Machine-learning estimates, not calculations

- beta-Ga2O3 in C2/m, complex of silicon in place of one gallium atom and yttrium at a gallium site: ML-predicted HSE06 neutral-state association energy 0.1 eV